A fitted model's guesses for possibly hypothetical materials (not first-principles results).

compound	space group	case	method	total energy change on exchanging the positions of two nearby atoms [eV]
hexagonal Cu$_3$Sc$_2$GaO$_6$	P6$_3$22, #182	one oxygen and one copper atom with their lattice sites swapped, charge: 0	ML-DFT-r2SCAN	4.35